ML estimates for real and hypothetical materials (not first-principles results):

When a (1 3 0)-oriented Ca9Bi2Se6 surface (#36) is calculated with ML-r2SCAN+rVV10, the E_vac − E_VBM is 3.7 eV.
We ran ML-r2SCAN on a (10-11)-oriented Ti7Al4CoPd2 surface (#162) and found that its work function φ is 3.9 eV.
When a neutral vacancy on the Se sublattice in Bi4GaSe3 (#13) (selenium chemical potential at its upper limit) is calculated with ML-r2SCAN+rVV10, the formation enthalpy is 1.3 eV.
When a (1 0 0)-oriented BeAl2SnP4 surface (#82) is calculated with ML-r2SCAN, the E_vac − E_VBM is 5.4 eV.
When a Bi2O2Se (101) [I4/mmm]/BaKP (0001) [P6_3/mmc] stack is calculated with ML-r2SCAN+rVV10 with HSE06 band edges, the barrier height for holes going from Bi2O2Se to BaKP is -1.3 eV.
We ran ML-r2SCAN, quasi-harmonic to first order on Sc5Se3 (Pnma) and found that its r2SCAN-calculated average linear thermal expansivity at room temperature is 13 ppm/K.
We ran an ML model of the study of a defect (r2SCAN+rVV10, against HSE06's band edges) on Na on the Mg site in ordered Mg0.5Hg0.5Se0.5S0.5 (#160) (remark: further charges may be stable) and found that its ΔHf of the defect at EF = E_VBM + Eg/2 in its most favorable growth limit is 0.3 eV.
When C and Ge on each other's sites in C16H12Ag2Ge8 (P-1) (charge: 0) is calculated with ML-r2SCAN+rVV10, the energy cost of swapping two nearby atoms is 2.6 eV.
We ran ML-r2SCAN on Ba3Zn2Sn4S13 (#2) (temperature: 300 K) and found that its isotope-pure lattice thermal conductivity (LTC) is 1.0 W/mK.
We ran ML-r2SCAN on Ba8Cu3Ga2 (#65) and found that its heat of formation is -0.1 eV per atom.
We ran ML-r2SCAN on HfSnO4 (I-4) and found that its heat of formation is -2.5 eV per atom.
We ran ML-r2SCAN, quasi-harmonic to first order on Sc2Co4Ga3 (Cmce) and found that its r2SCAN-calculated average linear thermal expansivity at room temperature is 13 ppm/K.
When Bi6Mo8P8O3 (#21) is calculated with ML-r2SCAN, the bare plasma frequency ωpl is 1.7 eV.
When a neutral vacancy on the Ca sublattice in Ca5Ti2N6 (#2) (calcium chemical potential at its upper limit) is calculated with ML-r2SCAN, the formation enthalpy is 5.2 eV.
We ran ML-r2SCAN+rVV10 on the Be (10-10) [P6_3/mmc]/AgLaOS (001) [P4/nmm] interface (remark: this method failed a lab check) and found that its work of interfacial separation is 1.8 J/m².
When Zr2B (#160) is calculated with ML-r2SCAN, the αV/3 at room temperature is 6 ppm/K.
When a TaNi2 contact on SiGe (110) is calculated with ML-r2SCAN, the specific interfacial energy is 0.4 J/m².
When the Cu (111) [Fm-3m]/NiAl (110) [Pm-3m] interface is calculated with ML-r2SCAN+rVV10 (remark: this method failed a lab check), the work of interfacial separation is 3.3 J/m².
When YHf8Al3 (#123) is calculated with ML-r2SCAN, the predicted E_gap is 0.0 eV.
We ran ML-r2SCAN+D4 on ordered HfCoSb0.5As0.5 (#122) and found that its predicted E_gap is 1.3 eV.
We ran ML-r2SCAN on Sr3Zn6Pd22Pt2 (#191) and found that its predicted E_gap is 0.0 eV.
When a-(La2O3)0.25(TiO2)0.462(ZrO2)0.175(SiO2)0.112 is calculated with ML-r2SCAN+rVV10 (remark: a learned potential made the glass), the E-modulus is 96 GPa.
We ran ML-r2SCAN+rVV10 on the Pt (100) [Fm-3m]/ZnGa2Se4 (100) [I-4] interface (remark: this method failed a lab check) and found that its work of interfacial separation is 2.2 J/m².
When SrZnCo2F8 (#65) is calculated with ML-r2SCAN+U, the conduction-band effective mass is 8 mₑ.
When Rb4Zn3H10 (I4/mmm) is calculated with ML-r2SCAN, the conduction-band effective mass is 0.5 mₑ.
When amorphous In33Pb31Sn31Ta5 oxide is calculated with ML-r2SCAN (remark: a learned potential made the glass), the dielectric constant κ (static) is 18.
We ran ML-r2SCAN+rVV10 on C2H2BrN3 (#29) and found that its mh* is 6 mₑ.
When a Nb4N5 contact on InAs (110) is calculated with ML-r2SCAN, the specific interfacial energy is 1.6 J/m².
We ran ML-r2SCAN with HSE06 band edges on PdH on ZnO(0001) (remark: this method failed a lab check) and found that its Schottky barrier height for electrons is 0.6 eV.
We ran ML-r2SCAN with HSE06 band edges on a TaPt2 contact on Si (110) (remark: this method failed a lab check) and found that its Schottky barrier height for electrons is 0.6 eV.
When Ta-terminated ε-Fe2N-type Ta2N (0001) with a Ti (0001) overlayer is calculated with ML-r2SCAN+rVV10 (remark: this method failed a lab check), the work of separation (WoS) is 5.2 J/m².
We ran ML-r2SCAN+rVV10 with HSE06 band edges on a SrMoO4 (001) [I4_1/a]/BaMg2Bi2 (0001) [P-3m1] stack and found that its barrier height for holes going from SrMoO4 to BaMg2Bi2 is -5.1 eV.